Estimates, from a fitted model

For each compound: ML-estimated band gap [electron-volts]; ML-estimated linear expansion coefficient [10⁻⁶/K]
Na2AgSbS3 2.1, 23.0
Cu₂CdSn₀.₈Ge₀.₂Se₄ 1.0, 8.5
CsErHgSe₃ (cesium erbium mercury selenide) 2.5, 18.2
ErAg₃Se₃ (erbium silver selenide) 1.1, 14.9
Mo₀.₂₆W₀.₇₄S₀.₂Se₁.₈ 1.6, 8.4
Cd₀.₀₅Zn₀.₉₅As₂ (cadmium zinc arsenide) [P4₁2₁2] 1.2, 8.8
Ba0.04Eu1.96I2O 2.0, 20.0
ZnAlCr₄S₈ (zinc aluminum chromium sulfide) 1.7, 8.5